Machine-learning estimates, not calculations

We ran ML-estimated r²SCAN+rVV10 on Fdd2 TiP2S6(100) on P4/nmm CaHCl(001) and found that its work of interfacial separation is 0.17 J m⁻².
We ran ML-estimated r²SCAN+rVV10 on PtTe (0001) [R-3m]/LaSF (001) [P4/nmm] (remark: this method failed a lab check: work of separation) and found that its work of interfacial separation is 0.36 J m⁻².
When Bi2Se3 (0001) [R-3m]/ThO2 (111) [Fm-3m] is calculated with ML-estimated r²SCAN+rVV10, the work of interfacial separation is 0.5 J m⁻².
When a film of Ga (010) on rhombohedral MoB2-type MoB2 (01−12) is calculated with ML-estimated r²SCAN+rVV10 (remark: this method has passed no lab check, and failed one on pairs that react), the work of separation (WoS) is 2.7 J m⁻².
When Nb3Si (110) [P4_2/n]/W (110) [Pm-3n] is calculated with ML-estimated r²SCAN+rVV10, the work of interfacial separation is 5.71 J m⁻².
When a film of TiAl (101) on Sn-terminated orthorhombic perovskite-type CaSnO3 (010) is calculated with ML-estimated r²SCAN+rVV10 (remark: this method failed a lab check: a work of adhesion's change between two substrates), the work of separation (WoS) is 3.62 J m⁻².
We ran ML-estimated r²SCAN+rVV10 on Pmmn Cu3Sn(001) on Ibam SiS2(110) (remark: this method failed a lab check: work of separation) and found that its work of interfacial separation is 0.27 J m⁻².
When a film of La (111) on zircon-type HfSiO4 (101) is calculated with ML-estimated r²SCAN+rVV10 (remark: this method failed a lab check: a work of adhesion's change between two substrates), the work of separation (WoS) is 1.89 J m⁻².
We ran ML-estimated r²SCAN+rVV10 on SnS (100) [Pnma]/InF3 (10-11) [R-3c] and found that its work of interfacial separation is 0.49 J m⁻².
When Immm RbO(013) on Fm-3m RbF(100) is calculated with ML-estimated r²SCAN+rVV10, the work of interfacial separation is 0.16 J m⁻².
We ran ML-estimated r²SCAN+rVV10 on Nb(110) on NbB(010) (CrB structure) (remark: this method has passed no lab check, and failed one on pairs that react) and found that its work of separation (WoS) is 4.44 J m⁻².
When Im-3m Ta(100) on P6/mmm LaGa2(0001) is calculated with ML-estimated r²SCAN+rVV10, the work of interfacial separation is 3.31 J m⁻².
When Co (10-11) [P6_3/mmc]/SrCaSi (001) [Pnma] is calculated with ML-estimated r²SCAN+rVV10 (remark: this method failed a lab check: work of separation), the work of interfacial separation is 2.23 J m⁻².
We ran ML-estimated r²SCAN+rVV10 on Ir (100) [Fm-3m]/Cu2ZnSnS4 (001) [I-4] (remark: this method failed a lab check: work of separation) and found that its work of interfacial separation is 2.34 J m⁻².
When a film of Ce (001) on zircon-type HfSiO4 (101) is calculated with ML-estimated r²SCAN+rVV10 (remark: this method failed a lab check: a work of adhesion's change between two substrates), the work of separation (WoS) is 1.92 J m⁻².
We ran ML-estimated r²SCAN+rVV10 on P4/nmm BaHBr(001) on Fm-3m PbSe(111) and found that its work of interfacial separation is 0.2 J m⁻².